formula	functional	remark	Young's modulus (Y) [GPa]
melt-quenched amorphous HfO2-Al2O3-SiO2-P2O5 (24.6 mol% SiO2, 14.6 mol% Al2O3 and 2.3 mol% P2O5, balance HfO2)	ML-r2SCAN+rVV10	a learned potential made the glass	121